Rough figures, taken from calculations and perturbed at random

A lanthanum–lutetium defect pair (LaHf–LuHf) in monoclinic hafnium(IV) oxide (P2₁/c, monoclinic) was studied in approximate HSE06 (remark: the host may rearrange around La_Hf–Lu_Hf(+1); the host may rearrange around La_Hf(+1)), where its complex binding energy (> 0 is attractive) for La(Hf)• + Lu(Hf)× -> (La(Hf)-Lu(Hf))• equals 0.9 eV.